Surrogate-model predictions for real and hypothetical materials (not first-principles results):

[ML-r²SCAN] Ca₄OF₆ in No. 2: highest Γ-point LO phonon wavenumber = 551 cm-1
[ML-r²SCAN+rVV10] Rb2Hg3S4 in Ibam: highest Γ-point LO phonon wavenumber = 352 cm-1